{"compound": "Ca₂Zn₃CdTe₆", "space_group": "#9", "system": "Li dopant on a Cd site, in the growth that favours it most", "method": "ML-r2SCAN+rVV10 with HSE06 band edges", "remark": "further charges may be stable", "formation energy with Fermi level at valence band top (charge +1) [eV]": 0.9}